{"compound": "Tl4AtCl3", "space_group": "Cmmm", "method": "ML-r2SCAN+rVV10", "remark": "without LO-TO splitting", "highest optical phonon frequency at Γ [cm^-1]": 147}
{"compound": "SmMnSbO", "space_group": "P4/nmm", "method": "ML-DFT (r2SCAN)", "remark": "without LO-TO splitting", "highest optical phonon frequency at Γ [cm^-1]": 440}